Machine-learning estimates, not calculations

monoclinic HfO₂ (space group #14), barium dopant on a hafnium site adjacent to an iron dopant on a hafnium site by ML-predicted DFT-HSE06 (remark: shallow levels aren't counted) → transition level above valence band (-1/-2) 1.98 eV